Estimated by a model fitted to DFT

Mo(110) on RuB2(110) (ruthenium diboride structure) | ML-estimated r2SCAN+rVV10 (remark: this method has passed no lab check, and failed one on pairs that react) | work of separation 5 J/m²
Pm-3m LuMg(111) on Fm-3m TaN(100) | ML-estimated r2SCAN+rVV10 | work of separation 2.4 J/m²
Ir(111)/ζ-Fe2N-type V2C(111) stack | ML-estimated r2SCAN+rVV10 (remark: this method has passed no lab check, and failed one on pairs that react) | work of separation 4.7 J/m²
Cu(111) on Mo2C(111) (ζ-Fe2N structure) | ML-estimated r2SCAN+rVV10 (remark: this method has passed no lab check, and failed one on pairs that react) | work of separation 3.1 J/m²